* SbAs3S6 in P21/m, (10-2) surface, from the bulk band edges: ML-r2SCAN+rVV10 E_vac − E_VBM 5.41 eV
* C16H12CoN6Sn2 in C2/c, (110) surface, from the bulk band edges: ML-r2SCAN+rVV10 E_vac − E_VBM 5.37 eV
* strontium chromate(VI) (SrCrO4) in No. 141, (101) facet, from the bulk band edges: ML-HSE06 hybrid DFT E_vac − E_VBM 6.54 eV
* (221) BaMo2S3 surface in No. 2, from the bulk band edges: ML-HSE06 hybrid DFT E_vac − E_VBM 4.27 eV
* (10-4) NH2TeF5 surface in No. 4, from the bulk band edges: ML-r2SCAN+rVV10 E_vac − E_VBM 9.05 eV
* (001) ScBSe3 surface in No. 11, from the bulk band edges: ML-HSE06 hybrid DFT E_vac − E_VBM 6.21 eV
* (110) LaAuS2 surface in No. 58, from the bulk band edges: ML-r2SCAN meta-GGA E_vac − E_VBM 5.59 eV
* (0001) SrSnSiS4 surface in No. 156, from the bulk band edges: ML-HSE06 hybrid DFT E_vac − E_VBM 5.84 eV
* Y3In5S12 in P21/m, (10-1) surface, from the bulk band edges: ML-HSE06 hybrid DFT E_vac − E_VBM 6.69 eV
* (110) LuNiSb surface in No. 216, from the bulk band edges: ML-HSE06 hybrid DFT E_vac − E_VBM 3.78 eV
* HClO3 in P2/m, (001) surface, from the bulk band edges: ML-HSE06 hybrid DFT E_vac − E_VBM 9.26 eV
* AlAsSe4 in Cccm, (011) surface, from the bulk band edges: ML-r2SCAN+rVV10 E_vac − E_VBM 5.94 eV
* Na2CuV2O4Cl6·2H2O in P21/c, (21-1) surface, from the bulk band edges: ML-r2SCAN meta-GGA E_vac − E_VBM 6.68 eV
* (110) Tl2Si3O7 surface in No. 113, from the bulk band edges: ML-HSE06 hybrid DFT E_vac − E_VBM 6.84 eV
* (100) Ge3TeO2 surface in No. 11, from the bulk band edges: ML-r2SCAN+rVV10 E_vac − E_VBM 4.40 eV
* (112) ordered Zn0.2Mg0.8Te surface in No. 119, from the bulk band edges: ML-HSE06 hybrid DFT E_vac − E_VBM 6.18 eV
* Sc4BN5 in Cmc21, (110) surface, from the bulk band edges: ML-HSE06 hybrid DFT E_vac − E_VBM 4.41 eV
* Pr2SiO4(TiN2) in No. 2, (001) facet, from the bulk band edges: ML-r2SCAN meta-GGA (remark: 4f levels left out) E_vac − E_VBM 5.10 eV
* (131) Ca5CoO6 surface in No. 12, from the bulk band edges: ML-HSE06 hybrid DFT E_vac − E_VBM 4.65 eV
* (10-17) MgCaO2 surface in No. 166, from the bulk band edges: ML-HSE06 hybrid DFT E_vac − E_VBM 5.05 eV
* (13-1) Rb3PdO2 surface in No. 58, from the bulk band edges: ML-r2SCAN meta-GGA E_vac − E_VBM 2.01 eV
* Sc2(CN2)3 in C2/m, (100) surface, from the bulk band edges: ML-HSE06 hybrid DFT E_vac − E_VBM 6.65 eV
* (11-1) Mg2VN3 surface in No. 15, from the bulk band edges: ML-r2SCAN meta-GGA E_vac − E_VBM 4.09 eV
* (001) Rb2MgZnF6 surface in No. 4, from the bulk band edges: ML-HSE06 hybrid DFT E_vac − E_VBM 7.81 eV
* (100) Li2B2SeS3 surface in No. 5, from the bulk band edges: ML-HSE06 hybrid DFT E_vac − E_VBM 6.44 eV
* BrOF3 in P212121, (010) surface, from the bulk band edges: ML-r2SCAN+rVV10 E_vac − E_VBM 8.89 eV
* HgCd2Te3 in Cc, (010) surface, from the bulk band edges: ML-HSE06 hybrid DFT E_vac − E_VBM 5.61 eV
* (10-10) Gd2BeMo4O16 surface in No. 156, from the bulk band edges: ML-r2SCAN meta-GGA E_vac − E_VBM 9.44 eV
* (110) C20H12Cd3N14Ba6 surface in No. 2, from the bulk band edges: ML-HSE06 hybrid DFT E_vac − E_VBM 6.43 eV
* (310) Ca2CdN2 surface in No. 139, from the bulk band edges: ML-r2SCAN meta-GGA E_vac − E_VBM 3.20 eV
* Ac2Te3 in Immm, (010) surface, from the bulk band edges: ML-HSE06 hybrid DFT E_vac − E_VBM 5.24 eV
* (100) Sr2GaAlSe5 surface in No. 36, from the bulk band edges: ML-HSE06 hybrid DFT E_vac − E_VBM 5.54 eV